Surrogate-model predictions

We ran ML-DFT-HSE06 on Sr on La's site next to interstitial K in hexagonal La2O3 (space group P-3m1) (remark: shallow levels aren't counted) and found that its transition level ε(-2/0) measured from the VBM is 5.26 eV.
We ran estimated DFT-HSE06 on a C–K defect pair (C_O–K_Ga) in beta-Ga₂O₃ (remark: shallow levels aren't counted) and found that its transition level ε(0/+2) measured from the VBM is 2.86 eV.
When an Ag–P defect pair (Ag_Si–P_Si) in Si is calculated with estimated DFT-HSE06 (remark: shallow levels aren't counted), the transition level ε(0/+1) measured from the VBM is 0.31 eV.
We ran ML-estimated DFT-HSE06 on a Na–vacancy defect pair (Na_W–V_W) in 2H-WS₂ (remark: shallow levels aren't counted) and found that its transition level ε(-3/-2) measured from the VBM is 1.22 eV.
We ran surrogate DFT-HSE06 on a Ge–Y defect pair (Ge_Hf–Y_Hf) in HfZrO₄ (space group #7) (chemically ordered alloy) (remark: shallow levels aren't counted) and found that its transition level ε(-1/0) measured from the VBM is 0.85 eV.
We ran ML-predicted DFT-HSE06 on a Mn–vacancy defect pair (Mn_Ga–V_As) in GaAs (remark: shallow levels aren't counted) and found that its transition level ε(0/+2) measured from the VBM is 0.18 eV.
When a Be–Sn defect pair (Be_Si–Sn_Hf) in zircon-type HfSiO₄ is calculated with ML-DFT-HSE06 (remark: shallow levels aren't counted), the transition level ε(-2/-1) measured from the VBM is 1.64 eV.
We ran ML-estimated DFT-HSE06 on a Ga–La defect pair (Ga_Zn–La_Zn) in ZnSe (remark: shallow levels aren't counted) and found that its transition level ε(0/+2) measured from the VBM is 2.07 eV.
We ran ML-estimated DFT-HSE06 on an As–Sr defect pair (As_Hf–Sr_Hf) in monoclinic HfO₂ (space group #14) (remark: shallow levels aren't counted) and found that its transition level ε(+1/+2) measured from the VBM is 0.28 eV.
We ran ML-estimated DFT-HSE06 on Si on In's site next to interstitial vanadium (V, which isn't a vacancy) in zinc-blende InP (space group F-43m) (remark: shallow levels aren't counted) and found that its transition level ε(+2/+3) measured from the VBM is 0.39 eV.
When a C–Zn defect pair (C_Al–Zn_Al) in AlN is calculated with estimated DFT-HSE06 (remark: shallow levels aren't counted), the transition level ε(-3/-2) measured from the VBM is 5.38 eV.
When an Ag–Ti defect pair (Ag_Zr–Ti_Zr) in m-ZrO₂ is calculated with ML-DFT-HSE06 (remark: shallow levels aren't counted), the transition level ε(-3/-2) measured from the VBM is 1.93 eV.
When Cl on O's site next to Nb on Zn's site in wurtzite ZnO (space group P63mc) is calculated with ML-estimated DFT-HSE06 (remark: shallow levels aren't counted), the transition level ε(+2/+3) measured from the VBM is 1.48 eV.
We ran surrogate DFT-HSE06 on an Al–Be defect pair (Al_Ti–Be_Ti) in anatase TiO₂ (space group #141) (remark: shallow levels aren't counted) and found that its transition level ε(-1/0) measured from the VBM is 0.98 eV.
We ran ML-DFT-HSE06 on Nb on Al's site next to Ti on Al's site in α-Al2O3 (space group R-3c) (remark: shallow levels aren't counted) and found that its transition level ε(-1/0) measured from the VBM is 6.1 eV.
We ran surrogate DFT-HSE06 on a Cl–F defect pair (Cl_Si–F_C) in 4H-SiC (remark: shallow levels aren't counted) and found that its transition level ε(-1/0) measured from the VBM is 2.63 eV.
We ran estimated DFT-HSE06 on Re on Ga's site next to interstitial Ga in wurtzite GaN (space group P63mc) (remark: shallow levels aren't counted) and found that its transition level ε(+3/+4) measured from the VBM is 0.56 eV.
We ran ML-estimated DFT-HSE06 on Al on Ge's site next to Mg on Ge's site in rutile GeO2 (space group P42/mnm) (remark: shallow levels aren't counted) and found that its transition level ε(-1/0) measured from the VBM is 0.69 eV.
When a C–Cu defect pair (Cᵢ–Cuᵢ) in quartz (SiO₂) (space group #154) is calculated with ML-predicted DFT-HSE06 (remark: shallow levels aren't counted), the transition level ε(-1/0) measured from the VBM is 4.89 eV.
When Be on B's site next to Ge on B's site in h-BN (space group P63/mmc) is calculated with ML-estimated DFT-HSE06 (remark: shallow levels aren't counted), the transition level ε(-2/0) measured from the VBM is 4.2 eV.
When a vacancy–K defect pair (V_As–Kᵢ) in AlAs is calculated with estimated DFT-HSE06 (remark: shallow levels aren't counted), the transition level ε(-2/-1) measured from the VBM is 2.02 eV.
We ran surrogate DFT-HSE06 on a C–F defect pair (C_O–Fᵢ) in cassiterite (SnO₂) (remark: shallow levels aren't counted) and found that its transition level ε(+3/+4) measured from the VBM is 1.05 eV.
We ran surrogate DFT-HSE06 on a Ge–Te defect pair (Ge_Si–Te_N) in beta-Si₃N₄ (space group #176) (remark: shallow levels aren't counted) and found that its transition level ε(-3/-2) measured from the VBM is 5.64 eV.
When N on As's site next to interstitial vanadium (V, which isn't a vacancy) in CuAu-I ordered InGaAs2 (space group P-4m2) (an ordered alloy) is calculated with ML-estimated DFT-HSE06 (remark: shallow levels aren't counted), the transition level ε(+1/+2) measured from the VBM is 0.21 eV.